Estimates for ideal, clean interfaces

TbZn(110) (Pm-3m)/Hf(10-11) (P63/mmc) by ML-r2SCAN+rVV10 -> separation work 2.8 J m-2